Output of a DFT surrogate (not simulated directly).

a-Sr–Si–Te–S (34 at.% Sr, 14 at.% Si, 31 at.% Te and 21 at.% S) | ML-r2SCAN (remark: a learned potential made the glass) | zero-frequency dielectric constant: 14.1